{"compound": "tetragonal Ni₂PdSe₂", "space_group": "I4/mmm", "method": "ML-r²SCAN", "plasma energy ħω_p [eV]": 3.62}
{"compound": "tetragonal SmZn₂Al₂", "space_group": "I4/mmm", "method": "ML-r²SCAN", "plasma energy ħω_p [eV]": 4.96}
{"compound": "La3Ni7Zn2", "space_group": "R-3m", "method": "ML-r²SCAN", "plasma energy ħω_p [eV]": 2.70}
{"compound": "ZrZnInAl", "space_group": "P4mm", "method": "ML-r²SCAN", "plasma energy ħω_p [eV]": 4.91}
{"compound": "LaGe5Zn2", "space_group": "Pbam", "method": "ML-r²SCAN", "plasma energy ħω_p [eV]": 3.72}
{"compound": "YPa2Ti3Tc4", "space_group": "C2/c", "method": "ML-r²SCAN", "plasma energy ħω_p [eV]": 2.66}
{"compound": "orthorhombic Hf₂GaSi₂", "space_group": "Immm", "method": "ML-r²SCAN", "plasma energy ħω_p [eV]": 4.58}
{"compound": "tetragonal Ti₄MnAl₄Sn₃Mo", "space_group": "P4/mmm", "method": "ML-r²SCAN", "plasma energy ħω_p [eV]": 2.83}
{"compound": "orthorhombic Lu₅Mg₁₆Sn₈", "space_group": "Cmmm", "method": "ML-r²SCAN", "plasma energy ħω_p [eV]": 2.65}
{"compound": "tetragonal CaMg₄Cd₂", "space_group": "I4/mmm", "method": "ML-r²SCAN", "plasma energy ħω_p [eV]": 5.52}
{"compound": "BaLu4In2", "space_group": "Im-3", "method": "ML-r²SCAN", "plasma energy ħω_p [eV]": 1.82}
{"compound": "monoclinic Y₂CrAlC", "space_group": "P2/m", "method": "ML-r²SCAN", "plasma energy ħω_p [eV]": 2.28}
{"compound": "cubic Ni₂TaAl", "space_group": "Fm-3m", "method": "ML-r²SCAN", "plasma energy ħω_p [eV]": 4.18}
{"compound": "monoclinic CaAu₂Sb₂", "space_group": "P2₁/m", "method": "ML-r2SCAN+rVV10", "plasma energy ħω_p [eV]": 3.58}
{"compound": "monoclinic Au₆ZnGa₂", "space_group": "C2/m", "method": "ML-r²SCAN", "plasma energy ħω_p [eV]": 6.87}
{"compound": "orthorhombic BaLaAu₃", "space_group": "Cmcm", "method": "ML-r²SCAN", "plasma energy ħω_p [eV]": 3.22}
{"compound": "orthorhombic Ca₃Pd₃Mn₂", "space_group": "Pnnm", "method": "ML-r²SCAN", "plasma energy ħω_p [eV]": 2.49}
{"compound": "cubic CrMn₂Ru", "space_group": "Fm-3m", "method": "ML-r²SCAN", "plasma energy ħω_p [eV]": 3.74}
{"compound": "tetragonal Sc₂PtAl₈", "space_group": "P4/mmm", "method": "ML-r²SCAN", "plasma energy ħω_p [eV]": 4.75}
{"compound": "trigonal LaPdAgSn", "space_group": "P-3m1", "method": "ML-r²SCAN", "plasma energy ħω_p [eV]": 3.96}
{"compound": "SrPd2Ga2", "space_group": "P4/nmm", "method": "ML-r²SCAN", "plasma energy ħω_p [eV]": 4.84}
{"compound": "orthorhombic YFe₂C₂", "space_group": "Fddd", "method": "ML-r²SCAN", "plasma energy ħω_p [eV]": 3.07}
{"compound": "tetragonal Zn₂N", "space_group": "I4/mmm", "method": "ML-r2SCAN+rVV10", "plasma energy ħω_p [eV]": 4.61}
{"compound": "orthorhombic Y₆NbRh₅", "space_group": "Immm", "method": "ML-r²SCAN", "plasma energy ħω_p [eV]": 3.28}